ML estimates for real and hypothetical materials.

With ML-r2SCAN with HSE06's shift, we obtain for amorphous La65Bi23Se12 (remark: a learned potential made the glass; this method failed a lab check) a predicted E_Tauc of 2.23 eV.
Calculations on amorphous Si59Al17Y12Li12 oxide with ML-r2SCAN with HSE06's shift (remark: a learned potential made the glass; this method failed a lab check) yield a predicted E_Tauc of 6.67 eV.
With ML-r2SCAN with HSE06's shift, we obtain for amorphous Hf0.59Zr0.33Si0.08O2 (remark: a learned potential made the glass; this method failed a lab check) a predicted E_Tauc of 5.31 eV.
Calculations on amorphous Ga43Sb34Se23 with ML-r2SCAN with HSE06's shift (remark: a learned potential made the glass; this method failed a lab check) yield a predicted E_Tauc of 0.55 eV.
With ML-r2SCAN with HSE06's shift, we obtain for amorphous TiO2-ZrO2-CaO (23 mol% ZrO2 and 3 mol% CaO, balance TiO2) (remark: a learned potential made the glass; this method failed a lab check) a predicted E_Tauc of 4.11 eV.
Calculations on amorphous Nb2O5-TiO2-Bi2O3 (31.1 mol% Nb2O5 and 17 mol% Bi2O3, balance TiO2) with ML-r2SCAN with HSE06's shift (remark: a learned potential made the glass; this method failed a lab check) yield a predicted E_Tauc of 3.87 eV.
With ML-r2SCAN with HSE06's shift, we obtain for amorphous As47B47Se6 (remark: a learned potential made the glass; this method failed a lab check) a predicted E_Tauc of 1.82 eV.
Calculations on amorphous Zr54Sb46 with ML-r2SCAN with HSE06's shift (remark: a learned potential made the glass; this method failed a lab check) yield a predicted E_Tauc of 2.26 eV.